Machine-learning estimates, not calculations

## 4H-SiC [P63mc], Ca on Si's site next to vanadium (V, which isn't a vacancy) on Si's site
ML-HSE06 hybrid DFT results
binding energy (positive if they attract) (Fermi level at the valence band's top): 0.31 eV